Estimates, from a fitted model

By comparison, the ML-estimated longitudinal sound velocity of Ba0.92Ni4Sb10.41Sn1.59 is 4.2 km s⁻¹.